Machine-learning estimates, not calculations

Task: estimate the ML-estimated HSE06 result for substitutional Pt on the Si site with interstitial Fe as its nearest neighbour in Si-I (remark: shallow levels aren't counted).
Answer: energy of the 0/-1 transition above the valence band top 0.93 eV